Estimated by a model fitted to DFT

{"formula": "wurtzite AlN", "case": "scandium-for-aluminum substitution adjacent to a manganese-for-aluminum substitution", "xc": "estimated HSE06", "remark": "shallow levels aren't counted", "ε(0/+) − E_v [eV]": 1.3}
{"formula": "c-Si", "case": "substitutional scandium dopant adjacent to a substitutional boron dopant", "xc": "estimated HSE06", "remark": "shallow levels aren't counted", "ε(0/+) − E_v [eV]": 0.05}
{"formula": "Si2N2O", "sg": "Cmc21", "case": "interstitial chromium atom adjacent to an interstitial carbon atom", "xc": "ML-HSE06", "remark": "shallow levels aren't counted", "ε(−/0) − E_v [eV]": 4.09}
{"formula": "2H-WS2", "case": "tungsten vacancy defect adjacent to a silicon-for-tungsten substitution", "xc": "surrogate HSE06", "remark": "shallow levels aren't counted", "ε(2−/−) − E_v [eV]": 0.64}
{"formula": "monoclinic HfO2", "sg": "P21/c", "case": "interstitial vanadium atom adjacent to a potassium-for-hafnium substitution", "xc": "ML-HSE06", "remark": "shallow levels aren't counted", "ε(−/0) − E_v [eV]": 3.31}
{"formula": "β-Si3N4", "sg": "P63/m", "case": "hafnium-for-silicon substitution adjacent to a gallium-for-silicon substitution", "xc": "ML-predicted HSE06", "remark": "shallow levels aren't counted", "ε(3−/2−) − E_v [eV]": 5.38}
{"formula": "beta-Ga2O3", "case": "interstitial vanadium atom adjacent to a silicon-for-gallium substitution", "xc": "estimated HSE06", "remark": "shallow levels aren't counted", "ε(+/2+) − E_v [eV]": 3.57}
{"formula": "4H-SiC", "case": "interstitial fluorine atom adjacent to a zinc-for-carbon substitution", "xc": "estimated HSE06", "remark": "shallow levels aren't counted", "ε(−/+) − E_v [eV]": 1.26}
{"formula": "zircon-type HfSiO4", "case": "zinc-for-silicon substitution adjacent to an aluminum-for-hafnium substitution", "xc": "ML-HSE06", "remark": "shallow levels aren't counted", "ε(−/0) − E_v [eV]": 1}
{"formula": "bixbyite In2O3", "case": "interstitial sodium atom adjacent to a nitrogen-for-oxygen substitution", "xc": "ML-estimated HSE06", "remark": "shallow levels aren't counted", "ε(0/+) − E_v [eV]": 1.44}
{"formula": "ordered Hf0.5Zr0.5O2", "sg": "Pc", "case": "zirconium vacancy defect adjacent to a sodium-for-zirconium substitution, ordered alloy", "xc": "ML-estimated HSE06", "remark": "shallow levels aren't counted", "ε(5−/4−) − E_v [eV]": 2.2}
{"formula": "tetragonal TiSrO3", "case": "yttrium-for-titanium substitution adjacent to an arsenic-for-strontium substitution", "xc": "ML-predicted HSE06", "remark": "shallow levels aren't counted", "ε(0/2+) − E_v [eV]": 1.47}
{"formula": "quartz (SiO2)", "sg": "P3221", "case": "interstitial hydrogen atom adjacent to a silicon vacancy defect", "xc": "ML-predicted HSE06", "remark": "shallow levels aren't counted", "ε(0/+) − E_v [eV]": 2.2}
{"formula": "rutile TiO2", "case": "silicon-for-titanium substitution adjacent to a niobium-for-titanium substitution", "xc": "estimated HSE06", "remark": "shallow levels aren't counted", "ε(+/2+) − E_v [eV]": 0.3}
{"formula": "zinc-blende GaP", "sg": "F-43m", "case": "silicon-for-gallium substitution adjacent to a manganese-for-gallium substitution", "xc": "ML-estimated HSE06", "remark": "shallow levels aren't counted", "ε(−/0) − E_v [eV]": 1.89}
{"formula": "α-Al2O3", "sg": "R-3c", "case": "strontium-for-aluminum substitution adjacent to a magnesium-for-aluminum substitution", "xc": "estimated HSE06", "remark": "shallow levels aren't counted", "ε(−/0) − E_v [eV]": 1.29}
{"formula": "molybdenite (MoS2)", "sg": "P63/mmc", "case": "interstitial manganese atom adjacent to a zinc-for-molybdenum substitution", "xc": "surrogate HSE06", "remark": "shallow levels aren't counted", "ε(−/0) − E_v [eV]": 0.56}
{"formula": "wurtzite ZnO", "case": "indium-for-zinc substitution adjacent to a carbon-for-oxygen substitution", "xc": "estimated HSE06", "remark": "shallow levels aren't counted", "ε(+/3+) − E_v [eV]": 0.3}
{"formula": "rutile GeO2", "case": "interstitial carbon atom adjacent to a zirconium-for-germanium substitution", "xc": "surrogate HSE06", "remark": "shallow levels aren't counted", "ε(0/+) − E_v [eV]": 2.87}
{"formula": "zinc-blende BN", "case": "interstitial fluorine atom adjacent to an oxygen-for-nitrogen substitution", "xc": "estimated HSE06", "remark": "shallow levels aren't counted", "ε(0/+) − E_v [eV]": 0.2}
{"formula": "cubic Y2O3", "sg": "Ia-3", "case": "Al on Y's site next to S on O's site", "xc": "estimated HSE06", "remark": "shallow levels aren't counted", "ε(0/2+) − E_v [eV]": 1.97}
{"formula": "C", "sg": "Fd-3m", "case": "substitutional strontium dopant adjacent to a substitutional tin dopant", "xc": "surrogate HSE06", "remark": "shallow levels aren't counted", "ε(2−/−) − E_v [eV]": 4.87}
{"formula": "CuAu-I ordered In0.5Ga0.5As", "case": "magnesium-for-indium substitution adjacent to a potassium-for-indium substitution, ordered alloy", "xc": "ML-HSE06", "remark": "shallow levels aren't counted", "ε(2−/−) − E_v [eV]": 0.47}
{"formula": "wurtzite GaN", "sg": "P63mc", "case": "B on Ga's site next to Sr on Ga's site", "xc": "estimated HSE06", "remark": "shallow levels aren't counted", "ε(−/0) − E_v [eV]": 1.04}